| formula | space group | system | method | ionization energy [eV] |
|---|---|---|---|---|
| Fe2CoO4 | Cmce | (100) surface | ML-r²SCAN | 5.25 |